According to ML-r2SCAN+U and HSE06, Ca3CoRuO6 [No. 15] has a vibrational part of the static dielectric constant of 10.7.